Surrogate-model predictions

At the ML-estimated HSE06 level, As at a Zn site paired with substitutional Ta on the Zn sublattice in wurtzite ZnO (space group P63mc) shows a pair binding energy (As_Zn(+1) + Ta_Zn(+1) → As_Zn–Ta_Zn(+2)) of -0.06 eV.
According to ML-HSE06, the Ti_B-V_B pair in h-BN (space group P63/mmc) has a defect-pair binding energy for Ti_B(+1) + v_B(-1) → Ti_B–v_B(0) of 3.07 eV.